These calculated values have been blurred a little, so none is exact.

Note on the Ge-vacancy pair (Ge_Si–V_Si) in quartz (silicon dioxide) (No. 154) (remark: a lower state of Ge_Si–v_Si(+1) may be missing; Ge_Si–v_Si can rearrange into a lower defect): binding energy (positive if they attract) (Fermi level at the valence band's top) with approximate HSE is 2.1 eV.
Applied to La on Zr's site next to Ta on Zr's site in monoclinic ZrO2 (P21/c), approximate HSE gives the binding energy (positive if they attract) (La_Zr(-1) + Ta_Zr(+1) → La_Zr–Ta_Zr(0)) as 0.17 eV.
In this work, the binding energy (positive if they attract) (v_O(+2) + v_O(+2) → v_O–v_O(+4)) for an oxygen divacancy (V_O–V_O) in orthorhombic disilicon dinitride oxide (No. 36) (remark: v_O–v_O(+4) may not be converged) at the approximate HSE level is -1.78 eV.
Going by approximate r²SCAN, the binding energy (positive if they attract) (Ga_Si(-1) + Cu_i(-1) → Ga_Si–Cu_i(-2)) for the Ga-Cu pair (Ga_Si–Cu_i) in α-quartz silicon dioxide (No. 154) (remark: the host may rearrange around Ga_Si–Cu_i(-2); the host may rearrange around Cu_i(-1)) should be -0.04 eV.
Note that the approximate HSE binding energy (positive if they attract) (Fermi level at the conduction band's bottom) for the Ge-C pair (Ge_C–C_i) in diamond (carbon) (remark: Ge_C–C_i(-2) may not be converged) is 2.29 eV.
Q: What is the approximate HSE binding energy (positive if they attract) (Fermi level at the valence band's top) for S on P's site next to Zn on Ga's site in zinc-blende GaP (F-43m)? A: 0.9 eV.
With exchange and correlation described by approximate HSE, the binding energy (positive if they attract) (Fermi level at the conduction band's bottom) for the B-Sc pair (B_C–Sc_Si) in 4H-silicon carbide (No. 186) (remark: B_C–Sc_Si can rearrange into a lower defect) is about -1.4 eV.
Next is the S-vacancy pair (S_N–V_B) in cubic boron nitride (remark: S_N–v_B(0) has rearranged away from the named sites), where approximate r²SCAN puts the binding energy (positive if they attract) (S_N(+1) + v_B(-1) → S_N–v_B(0)) at about 3.74 eV.
[approximate HSE] The binding energy (positive if they attract) (Fermi level at the host's own trapped hole's level) for the Mo-Zr pair (Mo_In–Zr_In) in bixbyite indium(III) oxide (No. 206) is -1.00 eV.
Within the approximate HSE approximation, the binding energy (positive if they attract) (C_O(+2) + K_i(+1) → C_O–K_i(+3)) for C on O's site next to interstitial K in α-quartz SiO2 (P3221) (remark: C_O–K_i(+3) may not be converged; the host may rearrange around C_O–K_i(+3)) takes the value -0.88 eV.
Property: binding energy (positive if they attract) (Cl_O(0) + H_i(-1) → Cl_O–H_i(-1)); system: the Cl-H pair (Cl_O–H_i) in monoclinic zirconium dioxide (No. 14); approximate HSE value: about 0.18 eV.
Based on approximate HSE, the binding energy (positive if they attract) (Fermi level at the host's own trapped hole's level) for the Cl-Si pair (Cl_O–Si_Ga) in β-gallium(III) oxide (No. 12) is estimated at about -1.18 eV.
System: the K-vacancy pair (K_Sn–V_O) in α-stannous oxide (No. 129); functional: approximate HSE; binding energy (positive if they attract) (K_Sn(-1) + v_O(+2) → K_Sn–v_O(+1)): about 0.85 eV.
The approximate r²SCAN data give the binding energy (positive if they attract) (Hf_Si(-2) + P_Si(-3) → Hf_Si–P_Si(-5)) for the Hf-P pair (Hf_Si–P_Si) in beta-silicon nitride (remark: some electrons of Hf_Si–P_Si(-5) may be the host's own; Hf_Si–P_Si(-5) may not be converged; some electrons of Hf_Si(-2) may be the host's own; some electrons of P_Si(-3) may be the host's own) as 0.61 eV.
Based on approximate r²SCAN, the binding energy (positive if they attract) (Y_Zr(-1) + v_O(0) → Y_Zr–v_O(-1)) for the Y-vacancy pair (Y_Zr–V_O) in monoclinic zirconium dioxide is estimated at 0.4 eV.
Approximate r²SCAN puts the binding energy (positive if they attract) (Mg_In(-1) + Zn_In(-1) → Mg_In–Zn_In(-2)) for the Mg-Zn pair (Mg_In–Zn_In) in cubic indium(III) oxide at -0.63 eV.
